Machine-learning estimates, not calculations

- α-Al2O3, C interstitial directly beside one Ta atom in place of a host Al atom: ML-estimated HSE06 neutral binding energy 3.88 eV
- litharge-type SnO, C substituting O and migrating via a O vacancy in the -2 charge state: ML-r2SCAN migration barrier 2.11 eV
- 4H-SiC, Se on the C site beside a Be atom occupying a Si site: surrogate HSE06 Fermi-level-dependent binding energy at the conduction band's bottom 2.11 eV
- Ge, complex formed by a substitutional As dopant and a vanadium interstitial defect: surrogate HSE E_bind (isolated defects minus complex) for neutral pair from neutral constituents 0.44 eV
- HfZrO4 (Pc), extra Fe atom between lattice sites immediately neighbouring one Al atom in place of a host Hf atom, an ordered alloy: surrogate HSE06 (remark: shallow levels aren't counted) ε(-1/-2) measured down from the conduction band edge 0.16 eV
- Sc2O3 (Ia-3), Na on the Sc site paired with a Sc vacancy with charge -5, bixbyite: surrogate HSE06 migration barrier 2.22 eV
- h-BN (P63/mmc), Hf_B substitutional defect as a nearest neighbour of Si at a site normally held by B: estimated HSE06 (remark: shallow levels aren't counted) thermodynamic charge transition level (0/-1) from the valence band 4.53 eV
- alpha-GaN, Y substituting for Ga immediately neighbouring one Zn atom in place of a host Ga atom: ML-estimated HSE06 binding energy (positive if they attract) (Y_Ga(0) + Zn_Ga(-1) → Y_Ga–Zn_Ga(-1)) 0.05 eV
- α-quartz SiO2, S on O's site next to interstitial Si: ML-predicted HSE06 binding energy (Fermi level at mid-gap) 0.61 eV
- periclase (MgO), F_O-La_Mg pair: estimated HSE06 neutral complex dissociation energy 0.65 eV
- rutile SnO2 (P42/mnm), K_Sn substitutional defect paired with the Cu interstitial at nearest-neighbour distance: estimated HSE06 (remark: shallow levels aren't counted) +2/+1 charge-state transition energy above the VBM 0.11 eV
- β-Ga2O3 (C2/m), interstitial F beside Li substituting for Ga: surrogate HSE06 (remark: shallow levels aren't counted) transition level above valence band (0/-1) 1.49 eV
- hexagonal La2O3, Te on the O sublattice adjacent to the Se-on-O substitution: ML-estimated HSE06 (remark: shallow levels aren't counted) E(+6/+4) − E_VBM 0.86 eV
- monoclinic HfO2, nearest-neighbour configuration of In occupying one Hf site and an interstitial N atom: ML-HSE06 Fermi-level-dependent binding energy at mid-gap -0.02 eV
- c-Si, P_Si substitutional defect adjacent to one Na atom in an interstitial position: surrogate HSE06 E_B (neutral) 0.07 eV
- wurtzite AlN, 1NN complex of Y occupying one Al site with one C atom in an interstitial position: estimated HSE06 (remark: shallow levels aren't counted) transition level above valence band (0/-1) 3.48 eV
- fluorite CeO2, C at a site normally held by O immediately neighbouring one N atom in place of a host O atom: ML-estimated HSE06 (remark: shallow levels aren't counted) +1/-1 level below the conduction band minimum 0.67 eV
- α-CaF2, nearest-neighbor pair of a Li atom at an interstitial site and interstitial C: estimated HSE06 (remark: shallow levels aren't counted) position of the -1/-2 level above the VBM 9.44 eV
- zinc-blende InP (F-43m), 1NN complex of the Al-on-In substitution with the P-on-In substitution: ML-predicted HSE06 binding energy, neutral complex from neutral partners 0.11 eV
- ZrO2, interstitially diffusing Sn, q = 0, tetragonal: ML-estimated r2SCAN kinetic barrier to long-range diffusion 1.26 eV
- crystalline InGaZnO4, with Ga and Zn ordered in rows, Na_Ga-Sb_Zn pair: ML-predicted HSE06 binding energy (attraction positive) for Na_Ga(-2) + Sb_Zn(+1) → Na_Ga–Sb_Zn(-1) 0.88 eV
- bixbyite In2O3 (Ia-3), substitutional Nb on the In sublattice next to Sr replacing an In atom: ML-estimated HSE06 (remark: shallow levels aren't counted) +2/+1 thermodynamic level (from VBM) 0.06 eV
- hafnon (HfSiO4), Y_Hf-Cu_i complex: ML-HSE06 binding energy in the neutral charge state 6.45 eV
- zinc-blende AlAs, C substituting As and migrating via a As vacancy carrying total charge +2: ML-HSE06 activation energy for migration 2.36 eV